Estimates for ideal, clean interfaces

Crystal & Theory & Remark & Work of separation [J/m²] \\
\hline
Li$_{3}$Sb(111)/CuPN$_{2}$(100) junction & estimated r2SCAN+rVV10 & - & 2.4 \\
Fe(110)–LiF(110) (rock salt type) interface & estimated r2SCAN+rVV10 & this method failed a lab check: a work of adhesion's change between two substrates & 0.9 \\
Pt(111)–VC(001) (rock salt type) interface & estimated r2SCAN+rVV10 & this method has passed no lab check, and failed one on pairs that react & 3.1 \\
Fm-3m PbSe(110) on Pnma MgB4(101) & estimated r2SCAN+rVV10 & - & 1.4 \\
Zn(0001)/LiC(101) junction & estimated r2SCAN+rVV10 & this method failed a lab check: work of separation & 0.4 \\
P63/mmc Co(10-10) on P63/mmc Mg(10-10) & estimated r2SCAN+rVV10 & - & 2.8 \\
Fm-3m HfB12(110) on Fm-3m LaMg3(110) & estimated r2SCAN+rVV10 & - & 4 \\
LaSF(101)/FeP$_{2}$(101) junction & estimated r2SCAN+rVV10 & - & 1.1 \\
Ba$_{3}$Nb$_{2}$O$_{8}$(0001)/NaRhO$_{2}$(0001) junction & estimated r2SCAN+rVV10 & - & 1.5 \\
PtGe(101)/LaScO$_{3}$(100) junction & estimated r2SCAN+rVV10 & this method failed a lab check: work of separation & 1.2 \\
P6/mmm ZrB2(11-20) on R-3m RbLaS2(10-14) & estimated r2SCAN+rVV10 & this method failed a lab check: work of separation & 1.1 \\
YMg(110)/YScO$_{3}$(100) junction & estimated r2SCAN+rVV10 & this method failed a lab check: work of separation & 2 \\